{"formula": "amorphous Zr0.88W0.07Si0.05O2.07", "xc": "ML-r2SCAN+rVV10", "remark": "a learned potential made the glass", "material density [g/cm3]": 5.50}